Estimates for ideal, clean interfaces

formula & functional & remark & interfacial work of separation [J/m2] \\
\hline
hexagonal La$_{10}$Si$_{8}$O$_{3}$(10-10) grown on monoclinic SrAl$_{4}$O$_{7}$(100) & surrogate r²SCAN+rVV10 & this method failed a lab check: work of separation & 1.06 \\